Every entry in this file is a machine-learned estimate of what the listed functional would return, not a calculated or measured result. Some random noise has been added.

The pair binding strength (energy by which the neutral pair lies below its separate neutral constituents) that ML-estimated HSE06 assigns to a single Li atom replacing La with the Ga_La substitutional defect as its nearest neighbour in La2O3 (P-3m1) is -0.2 eV.
ML-estimated HSE06 | B at an interstitial site attached to the dopant-decorated vacancy SbV in germanium | incremental binding energy (separate cluster and interstitial minus the combined complex, all neutral) | about 5.1 eV
Based on ML-estimated r2SCAN, the impurity-modified work of separation for the NiAl(110)/Ti5Si3(10-10) (Mn5Si3 structure) interface with 13.2 S atoms per square nanometre (remark: not checked against measurements) is estimated at 1.9 J/m2.
ML-estimated r2SCAN puts the relaxed work of separation (impurity left on the energetically preferred surface) for the AgMg(110)-on-baddeleyite-type ZrO2(111) interface carrying 8.8e14 atoms/cm² of O (remark: not checked against measurements) at 1.48 J/m².
For a monovacancy with two As and two Te substituted in its first shell in germanium, the ML-estimated HSE06 total neutral-cluster binding energy is 7.93 eV.
Within the ML-estimated HSE06 approximation, the complex binding energy (sum of the two neutral formation energies minus that of the neutral pair) for interstitial Ti directly beside a vacancy in germanium takes the value 2.78 eV.
[ML-estimated HSE06] The attachment energy (one extra neutral interstitial joining a neutral cluster, positive if bound) for silicon containing a single O interstitial attached to the AsV complex is about 2.6 eV.
Using ML-estimated HSE06, we find that the pair dissociation energy (energy needed to split the neutral pair into isolated neutral defects) for a pair of adjacent defects in HfSiO4 comprising Al on the Hf sublattice and the Cl-on-O substitution is 6.8 eV.
Checked the ML-estimated HSE06 pair stabilization energy (energy saved by combining two neutral defects into a neutral complex) for Re occupying one Si site and a single C interstitial in adjacent positions in the SiGe, ordered as zinc blende (the real alloy is random) lattice and got 2.5 eV.
As for CdTe (F-43m) containing the As-on-Te substitution and Pd occupying one Cd site as nearest neighbours, the association energy (energy released on pairing, with all species neutral) with ML-estimated HSE06 comes out at 1.2 eV.
Using ML-estimated HSE06, we find that the total neutral-cluster binding energy for a vacancy with one Al and two B on neighbouring lattice sites in Si (Fd-3m) is 2.5 eV.
The predicted pair stabilization energy (energy saved by combining two neutral defects into a neutral complex) for a defect pair in SiGe, ordered as zinc blende (the real alloy is random) with one H atom in place of a host Si atom next to Mg substituting for Si, using ML-estimated HSE06, is about 1.01 eV.
If ML-estimated HSE06 is used for substitutional C on the O site and an extra Mn atom between lattice sites in adjacent positions in the MgO lattice, the resulting binding energy (cost of moving the two defects far apart, all species neutral) is about 7.0 eV.
The ML-estimated HSE06 result for the pairing energy (isolated neutral defects minus neutral pair, positive if bound) of Zr substituting for Ga and one Al atom in an interstitial position on neighbouring sites in InGaAs2 (P-4m2) is about 1.03 eV.
With ML-estimated HSE06, the incremental binding energy (separate cluster and interstitial minus the combined complex, all neutral) for the Al interstitial held at a vacant site bordered by one Se in substitutional positions in germanium is 4.7 eV.
With ML-estimated r2SCAN, the segregation energy per atom (most stable interface position minus a position inside the semiconductor) for N at an interstitial site located at the Si(001)/amorphous Zr0.9Y0.1O1.95 boundary (remark: an idealized interface; a learned potential made the glass) is -1.4 eV.
Evaluating the binding energy (drop in energy from two distant neutral defects to one neutral pair) for silicon with interstitial Ru sitting right next to a single Fe interstitial with ML-estimated HSE06 gives about 1.3 eV.
The table lists the ML-estimated r2SCAN interfacial segregation energy for an extra C atom between lattice sites at the Ge(110) face beneath a layer of YIr2 (remark: an idealized interface) as -2.6 eV.
